compound	functional	remark	density [g/cm³]
amorphous Co82B14Si4	ML-DFT (r2SCAN)	a learned potential made the glass	8.37
75.1HfO2-23.4SrO-1.5Nb2O5 glass (mol%)	ML-r2SCAN+rVV10	a learned potential made the glass	8.07
Cr57Co23Te8B12 glass	ML-DFT (r2SCAN)	a learned potential made the glass	7.03
57Bi2O3-43Nb2O5 glass (mol%)	ML-r2SCAN+rVV10	a learned potential made the glass	6.86